Learned estimates of DFT results for known or invented materials (not calculations):

[ML-r2SCAN] Mn8Al3Fe3Te2 (Cmmm): plasma frequency = 2.16 eV
[ML-r2SCAN] triclinic Ag8Mg4Pd2SnZr6 (P-1): plasma frequency = 2.57 eV
[ML-r2SCAN] rhombohedral Ga8Ni6Zn (R-3): plasma energy in r2SCAN = 5.04 eV
[ML-r2SCAN] trigonal Al2Ca3CoGa3NbTi4 (P3m1): plasma frequency = 1.84 eV
[ML-r2SCAN] tetragonal Ga4MnRh3 (P4/mmm): plasma frequency = 4.18 eV
[ML-r2SCAN] hexagonal Hg3Tm (P63/mmc): plasma frequency = 5.53 eV
[ML-r2SCAN] cubic AsGa4Se3 (Fm-3m): plasma frequency = 6.17 eV
[ML-r2SCAN] orthorhombic Ba2FeSn3 (Fmmm): plasma frequency = 1.58 eV